1. Li2Te(110)/LiCoO2(10-14) heterostructure: ML-r²SCAN+rVV10 with HSE06 band edges hole barrier from Li2Te into LiCoO2 1.5 eV
2. K0.5Ag0.5NbO3/PbTiO3 on KTa0.75Nb0.25O3(001): an ML model of a dielectric-dependent hybrid+SOC (remark: this method failed a lab check) hole barrier from K0.5Ag0.5NbO3 into PbTiO3 -0.7 eV